Estimates, from a fitted model

For each compound: ML-estimated work function Φ [eV]; ML-estimated Hill shear modulus [gigapascals]; ML-estimated highest Γ-point phonon frequency [cm^-1]
Sr0.98Eu0.02Sb4 = 4.2 16.1 161
PdNiSe2 = 5.2 28.4 240
K2CuSiSe5 = 4.7 9.5 467